Surrogate-model predictions

Q: What does estimated HSE06 give for the Y_Hf-Co_i complex in monoclinic HfO2?
A: The binding energy (positive if they attract) (Y_Hf(-1) + Co_i(-1) → Y_Hf–Co_i(-2)) is 0.05 eV.